# Values estimated by a neural network for real and hypothetical materials (not calculations)

ML-r2SCAN meta-GGA gives tetragonal TiV$_2$Cu (space group P4$_2$/mmc, no. 131) a largest spin moment within a sphere of 1.24 μB. ML-r2SCAN meta-GGA gives rhombohedral Sr$_7$Zr(AlO$_3$)$_6$ (space group R$\bar{3}$, no. 148) an ionic permittivity of 10.1. ML-r2SCAN meta-GGA predicts that tetragonal SrGaPt$_2$Zn (space group I$\bar{4}$m2, no. 119) has a cohesive energy of 4.32 eV/atom. ML-r2SCAN+rVV10 predicts that monoclinic AgIr$_2$Co$_6$ (space group C2/m, no. 12) has a cohesive energy of 5.14 eV/atom. ML-r2SCAN meta-GGA gives tetragonal Sc$_8$Zn$_3$In$_9$Si$_4$ (space group P4/m, no. 83) a universal anisotropy index of 0.218. ML-r2SCAN+U gives Rb2TlCuAg2Se3 (space group I41/a) a predicted least direct gap of 1.55 eV. ML-r2SCAN meta-GGA predicts that Rh5Al4As (space group P4/mmm) has a reflectance (550 nm) of 48.2 %. ML-r2SCAN meta-GGA gives orthorhombic Sr$_3$Au$_6$In$_5$ (space group Immm, no. 71) a mean interband ε2 from 800 to 2500 nm of 49.5. ML-HSE06 hybrid DFT predicts that B2 Cd1 Ni1 O5 (space group P-1) has a largest atomic moment of 1.76 μB. ML-r2SCAN + spin-orbit coupling predicts that rhombohedral Rb$_4$ZnP$_2$ (space group R$\bar{3}$m, no. 166) has a conduction spin splitting coefficient α of 0.0000 eV Å. ML-r2SCAN meta-GGA predicts that Tl2OsCl2O4 (space group C2/m) has an electron mass (along c) of 4.3 m_e. ML-r2SCAN meta-GGA predicts that CrTi4S8 (space group C2/m) has a permittivity at 633 nm (ε2) of 7.9. ML-r2SCAN meta-GGA gives orthorhombic MgAl$_2$Sn$_2$ (space group Pnma, no. 62) a volume of 23.3 Å³/atom. ML-r2SCAN meta-GGA predicts that tetragonal Ba$_2$Sr$_3$Ca$_6$LaPd$_3$ (space group P4/mmm, no. 123) has an interband ε2 (1 eV) of 27.4. ML-r2SCAN meta-GGA predicts that tetragonal Nb$_2$Ir$_9$Zn (space group P4/mmm, no. 123) has a net moment of 0.000 μB/atom. ML-r2SCAN meta-GGA gives orthorhombic ordered Ba$_{0.5}$Sr$_{0.5}$Au$_5$ (space group Pmmm, no. 47) a resistivity times mean free path of 15.5 ×10⁻¹⁶ Ω m². ML-r2SCAN+rVV10 predicts that Mg3SbP (space group Pbam) has a distance to the next conduction band of 0.10 eV. ML-r2SCAN+rVV10 predicts that the triclinic K$_2$NaGaP$_2$ (01$\bar{2}$) surface (space group P1, no. 1) has a predicted gap at face of 1.46 eV. ML-r2SCAN meta-GGA predicts that Cs5S2F (space group C2/c) has a r2SCAN gap without the coupling of 2.62 eV. ML-r2SCAN meta-GGA predicts that monoclinic K$_4$GeSiS$_6$ (space group Cm, no. 8) has a r2SCAN gap without the coupling of 2.89 eV. ML-r2SCAN+rVV10 with HSE06 band edges predicts that I41/amd Sn(100) on Ia-3 In2O3(100) (remark: this method failed a lab check) has a hole barrier of 2.90 eV. ML-r2SCAN shifted to the HSE06 gap predicts that monoclinic KSc(CO$_3$)$_2$ (space group C2/c, no. 15) has a predicted onset above band gap of 0.474 eV. ML-r2SCAN+rVV10 predicts that trigonal RbKTcCl$_6$ (space group P$\bar{3}$1c, no. 163) has an electron mass (in the ab plane) of 18.4 m_e. ML-r2SCAN meta-GGA gives Ba3Zn4Ge2 (space group C2/m) a states at Fermi level of 0.453 per eV per atom. ML-r2SCAN+U gives FrMnF3 (space group P63/mmc) a predicted least direct gap of 4.15 eV. ML-r2SCAN meta-GGA gives triclinic Cu$_6$Te$_6$I$_4$Cl$_2$O$_{15}$ (space group P$\bar{1}$, no. 2) (absolute temperature 300 K) a lattice thermal conductivity (c) of 1.08 W/(m K). ML-r2SCAN + spin-orbit coupling predicts that monoclinic C$_4$H$_{10}$Cl$_2$N$_6$O$_4$Zn (space group P2$_1$/c, no. 14) has a conduction spin splitting of 0.0 meV. ML-r2SCAN meta-GGA predicts that orthorhombic Ca$_3$TaN$_3$ (space group Cmcm, no. 63) has a hole Frohlich coupling of 1.51. ML-r2SCAN meta-GGA gives BaSrSmV3O13 (space group P-421m) a highest phonon frequency of 1072 cm-1. ML-r2SCAN+U predicts that orthorhombic NdZn$_2$Se$_5$ (space group Pbam, no. 55) (absolute temperature 300 K) has a tunnelling percent of conductivity of 14.8. ML-r2SCAN meta-GGA gives TaFe2B6 (space group Immm) a hydrostatic bulk modulus of 274 GPa. ML-r2SCAN meta-GGA gives hexagonal Y$_3$Rh$_2$PdIn$_3$ (space group P$\bar{6}$2m, no. 189) a mean interband ε2 from 800 to 2500 nm of 38.3.